Y3Ho12ErS24 [Pmc2_1, #26], neutral missing holmium atom (VHo), Ho-rich conditions
functional: ML-r2SCAN meta-GGA
ΔEf: 8.14 eV

Hf3TiO8 [I-42m, #121], neutral missing oxygen atom (VO), O-rich conditions
functional: ML-r2SCAN meta-GGA
ΔEf: 6.04 eV

B13W3N12 [P-3m1, #164], neutral missing nitrogen atom (VN), N-rich conditions
functional: ML-r2SCAN meta-GGA
ΔEf: 5.31 eV

Ba6MgZr(BO3)6 [R-3, #148], neutral missing boron atom (VB), B-rich conditions
functional: ML-r2SCAN meta-GGA
ΔEf: 8.97 eV